Machine-learning estimates, not calculations

Compound & Case & Method & Remark & Transition level above valence band (0/-1) [eV] \\
\hline
monoclinic ZrO2 & nearest-neighbour configuration of the Ba_Zr substitutional defect and La substituting for Zr & ML-estimated HSE06 & shallow levels aren't counted & 0.89 \\